At the ML-r2SCAN+rVV10 with HSE06 band edges level, monolayer MoS2 on PtTe2 (remark: this method failed a lab check) shows an electron barrier of 0.35 eV.